Values estimated by a neural network for possibly hypothetical materials.

[ML-HSE06] monoclinic palladium gallium fluoride (PdGaF7) (space group C2/c), (310) facet, from the bulk band edges: valence band maximum below the vacuum level = 11.20 eV
[ML-r²SCAN+rVV10] amorphous In17As20B7Se56 (remark: a learned potential made the glass): mass density (ρ) = 4.77 g/cm3
[ML-r²SCAN+rVV10] Pnnm CaBr2(100) with a P4/nmm HfSiS(001) overlayer (remark: this method failed a lab check): work of separation = 0.17 J m-2
[ML-r²SCAN+rVV10] double-layer Ta2PtS6 (remark: this method failed a lab check): work of separation = 0.342 J m-2
[ML-r²SCAN] monoclinic AlB3O6 (space group P21/c), at T = 300 K: lattice contribution to thermal conductivity in the isotopically pure limit = 12.5 W/(m K)
[ML-r²SCAN] Ca2Nb2O7 (space group P-1), neutral Ca vacancy, Ca-rich: formation energy = 10.75 eV
[ML-r²SCAN] cubic yttrium rhodium silicide (Y3RhSi3) (space group Fm-3m): E_f = -0.91 eV/atom
[ML-r²SCAN+rVV10] double-layer MgSnF4 (remark: this method failed a lab check): work of separation = 0.350 J m-2